Estimates, from a fitted model

Columns: ML-estimated formation enthalpy [eV/at.]; ML-estimated thermal conductivity κ [W/(m K)]; ML-estimated melting point T_m [kelvins]; ML-estimated mean atomic volume [Å³]; ML-estimated Debye temperature [K]
dibromine pentoxide is 0.03 2.19 380 15.9 220
Cs$_{3}$Ag$_{20}$Te$_{13}$ is -0.31 0.181 1100 27 130
SrMgW$_{3}$C$_{2}$O$_{15}$ is -2.27 1.92 1300 12.5 350
europium(III) bromide is -2.03 1.14 880 30 150
ZnS$_{0.75}$Se$_{0.25}$O$_{4}$ is -1.58 2.28 1000 11.9 420
K$_{2}$SeO$_{3}$ is -1.67 1.44 940 18.6 260
Rb$_{2}$PdO$_{3}$ is -1.14 2.05 1100 19.6 220
Gd$_{0.03}$Tb$_{0.97}$CoO$_{2.968}$ is -2.65 3.96 2100 10.4 490
Ru$_{2}$C$_{3}$ is 0.18 43.2 1900 9.6 660
CrH₆MnO₇ is -1.37 1.86 700 9.0 420
SmFeS$_{3}$ is -1.48 1.54 1500 19.4 310
Sb6Zn2 is -0.07 2.68 730 29 210
LaNi2N2 is -0.74 12.5 1800 12.4 430
Ge$_{2}$Co is -0.14 33.5 1200 14.4 400
orthorhombic NiIn$_{6}$ (Cmcm) is -0.11 38.5 530 23 170
CaCdBr4 is -1.69 0.85 840 31 160
Sr$_{2}$Sc$_{4}$Fe$_{2}$Bi$_{2}$O$_{13}$ is -2.75 1.78 1700 13.0 410
rhombohedral MgTiS$_{3}$ (R$\bar{3}$) is -1.52 2.08 1400 18.9 400
Mg2C6 is 0.31 18.8 1400 11.5 550
cubic GdZn$_{3}$ (Pm$\bar{3}$m) is -0.37 19.0 1200 18.9 270
Na$_{0.8}$Ba$_{1.2}$PtO$_{3}$ is -1.89 1.74 1600 15.1 290
HfZr is -0.06 24.1 2100 23 240
rubidium praseodymium sulfide Rb₂PrS₃ is -1.79 1.30 1400 31 210
Hf$_{3}$Cr$_{2}$B$_{17}$ is -0.50 18.2 2500 8.5 780